Surrogate-model predictions

Calculations on interstitial Na diffusion in LiTaO3 [R3c] (rhombohedral, charge +1) with ML-estimated r2SCAN yield a migration energy of 1.59 eV. With ML-HSE06, we obtain for an extra, interstitial O atom beside In substituting for Hf in monoclinic HfO2 an energy released by the reaction In_Hf(0) + O_i(+2) → In_Hf–O_i(+2) of 0.7 eV. Calculations on N hopping via vacancies in Ga2O3 [C2/m] (β-phase, on O's site, paired with a vacancy of O, charge +3) with surrogate HSE06 yield a migration enthalpy of 2.08 eV. Calculations on the Sb interstitial in charge state +3 in AlN (wurtzite) with ML-predicted HSE06 yield a migration enthalpy of 2.07 eV. Calculations on a nearest-neighbor pair of a N_C substitution and As at a C site in 4H-SiC with ML-estimated HSE06 (remark: shallow levels aren't counted) yield a +2/0 charge-state transition energy above the VBM of 2.73 eV. Calculations on a nearest-neighbor pair of a vacancy on the Hf site and substitutional Ge on the Si sublattice in hafnon, HfSiO4 with ML-estimated HSE06 (remark: shallow levels aren't counted) yield a E(0/-2) − E_VBM of 1.79 eV. Calculations on calcium substituting for gallium paired with lanthanum at a gallium site in wurtzite GaN with ML-HSE06 yield a binding energy for Ca_Ga(0) + La_Ga(0) → Ca_Ga–La_Ga(0) of 0.22 eV. With ML-predicted HSE06, we obtain for a H_i interstitial beside Zn on the Si site in orthorhombic Si2N2O an association energy for Zn_Si(-2) + H_i(-1) → Zn_Si–H_i(-3) of -0.99 eV. With ML-HSE06, we obtain for a Li interstitial paired with a N interstitial in monoclinic ZrO2 [P21/c] (remark: shallow levels aren't counted) a +3/+2 level, VBM-referenced of 1.81 eV. With estimated HSE06, we obtain for the La_Ca-W_Ca complex in CaF2 [Fm-3m] a binding energy associated with La_Ca(0) + W_Ca(-3) → La_Ca–W_Ca(-3) of 1.28 eV. Calculations on interstitial Se in charge state 0 in BAs (zinc-blende) with estimated r2SCAN yield a hopping barrier for long-range diffusion of 1.6 eV. With ML-estimated HSE06, we obtain for a cobalt atom at an interstitial site paired with a chromium interstitial in B1 MgO (remark: shallow levels aren't counted) a transition level for +1/0 relative to the VBM of 5.41 eV.